Estimates, from a fitted model

Columns: ML-estimated band-gap energy [eV]; ML-estimated thermal conductivity κ [W/(m K)]; ML-estimated melting point [K]; ML-estimated highest optical phonon frequency [cm-1]
Sr6Cd6ZrSe14, 2.2 0.63 1375 228
In2Tl6Hg9SrTe16, 0.78 0.29 815 178
As0.1TeSn0.9, 0.28 1.9 887 90.4
Mn2GaSbO6, 2.7 4.6 1740 711
Gd2SeCl4, 3.9 0.9 1136 282
EuKSiSe4, 1.4 1.0 1115 418
Mg0.5916Zn0.3944Te0.755Sb0.259, 2.0 2.2 1280 280
KAlSe2, 3.5 1.6 1118 406